ML-HSE06 hybrid DFT predicts that La3Gd3C2F10 [R-3, rhombohedral] has an estimated band gap of 2.42 eV.

ML-r2SCAN meta-GGA predicts that AlGaN2 (10-10) contacted by Ta5Si3 has an interface energy of 2.07 J m⁻².